Surrogate-model predictions for known or invented materials:

Th5Ir2 (C2/c)
functional: ML-r2SCAN
r2SCAN plasma frequency: 2.35 eV

In0.5625Ga0.4375As/Al0.75Ga0.25As0.25Sb0.75 on InP(110)
functional: ML-HSE06 + spin-orbit coupling
remark: this method failed a lab check
barrier height for electrons going from In0.5625Ga0.4375As to Al0.75Ga0.25As0.25Sb0.75: 0.83 eV

tetragonal InGaAs2(112) [zincblende (110)]/monoclinic tantalum oxynitride (100) stack, coincidence cell 2
functional: ML-r2SCAN+rVV10 with HSE06 band edges
barrier height for holes going from InGaAs2 to TaON: 2.45 eV

CaGa2O4 (Fd-3m), calcium diffusing interstitially, ion charge: 2, path: the easiest
functional: ML-HSE06 on a learned potential's paths
migration energy barrier: 0.35 eV

P4/mbm YB4(001) on R-3c InF3(11-20)
functional: ML-r2SCAN+rVV10 with HSE06 band edges
remark: this method failed a lab check
n-type barrier height: 0.14 eV

indium(101)/orthorhombic perovskite-type yttrium orthoaluminate (010) interface
functional: ML-r2SCAN+rVV10 with HSE06 band edges
n-type barrier height: 3.52 eV

CeAgSe2 (I41md)
functional: ML-r2SCAN+rVV10
predicted band gap: 0.53 eV

In0.25Al0.75As/Zn0.1875Mg0.8125Se0.5Te0.5 on MgSe0.1875Te0.8125(110)
functional: ML-HSE06 + spin-orbit coupling
remark: this method failed a lab check
barrier height for holes going from In0.25Al0.75As to Zn0.1875Mg0.8125Se0.5Te0.5: 0.90 eV

interface of magnesium selenide with In0.625Ga0.375As0.375P0.625 on a (001) InP substrate
functional: ML-HSE06 + spin-orbit coupling
remark: this method failed a lab check
barrier height for electrons going from MgSe to In0.625Ga0.375As0.375P0.625: -0.85 eV

lithium(110)/Pt-terminated delafossite-type PtCoO2(0001) interface
functional: ML-r2SCAN+rVV10
remark: this method failed a lab check
ideal work of separation: 4.42 J/m2

Mg2TiCN4 (Cm), Zn on C's site
functional: ML-HSE06
remark: further charges may be stable
acceptor level (0/-1) above E_v: 0.78 eV

KRb3Ag4S3O (C2), (11-1) surface plane, from the bulk band edges
functional: ML-HSE06
ionization potential (IP): 4.24 eV

Ir(111) on Sr2TiO4(001) (K2NiF4 structure)
functional: ML-r2SCAN+rVV10 with HSE06 band edges
n-type barrier height: 1.28 eV

bilayer ScCuAs2Se6
functional: ML-r2SCAN+rVV10
remark: this method failed a lab check
W_sep: 0.291 J/m2

interface of In0.625Ga0.375As0.9375P0.0625 with ZnxMg1−xSe (x = 0.5625) on a (001) GaAs substrate
functional: ML-HSE06 + spin-orbit coupling
remark: this method failed a lab check
barrier height for electrons going from In0.625Ga0.375As0.9375P0.0625 to Zn0.5625Mg0.4375Se: 0.70 eV

Hf3V4N8 (P63/mmc), (20-23) surface
functional: ML-r2SCAN
surface energy per unit area: 2.22 J/m2

Os5ZnGe4 (P4/mmm)
functional: ML-r2SCAN
heat of formation: 0.19 eV/atom

lacunar spinel AlMo4S8 (F-43m), (100) surface plane
functional: ML-RPBE
energy of hydrogen adsorption with the revised Perdew–Burke–Ernzerhof (RPBE) functional: 0.33 eV

Ba7Zr(BO3)6 (R-3)
functional: ML-HSE06
predicted band gap: 5.71 eV

CsUO2(IrO3)Cl (P21/c), (001) surface, from the bulk band edges
functional: ML-r2SCAN
ionization potential (IP): 5.62 eV

HfCu4Zn (F-43m), (111) surface plane
functional: ML-r2SCAN
surface energy per unit area: 1.85 J/m2

Cu2PdF6 (C2/c)
functional: ML-PBEsol+U
remark: without LO-TO splitting
ω_max(Γ): 555 cm⁻¹

(Al2O3)0.444(TiO2)0.331(ZrO2)0.165(Bi2O3)0.06 glass
functional: ML-r2SCAN
remark: a learned potential made the glass
ε_s: 15.2

interface of In0.375Ga0.625As0.9375Sb0.0625 with indium phosphide on a (110) InP substrate
functional: ML-HSE06 + spin-orbit coupling
remark: this method failed a lab check
barrier height for electrons going from In0.375Ga0.625As0.9375Sb0.0625 to InP: 0.32 eV

CuZn(110)/Si-terminated W5Si3-type pentatungsten trisilicide (110) interface
functional: ML-r2SCAN+rVV10
remark: this method failed a lab check
ideal work of separation: 2.61 J/m2

Ca15ZnO16 (Im-3m)
functional: ML-r2SCAN+rVV10
predicted band gap: 4.18 eV

Si0.53B0.37La0.1O0.61N0.77 glass
functional: ML-r2SCAN
remark: a learned potential made the glass
ε_s: 7.9

Sc5Zn3 (P4/mmm)
functional: ML-r2SCAN
ħω_p: 2.88 eV

AgCd2AlS4 (Cm), (101) surface, from the bulk band edges
functional: ML-r2SCAN+rVV10
ionization potential (IP): 5.78 eV

AlAgSr (Pnma)
functional: ML-r2SCAN
ħω_p: 3.17 eV

Nb10Si6Cs (P-31m), (0001) surface plane
functional: ML-r2SCAN
surface energy per unit area: 0.44 J/m2

MgZrZn17 (R3m), (21-31) surface plane
functional: ML-r2SCAN+D4
surface energy per unit area: 1.18 J/m2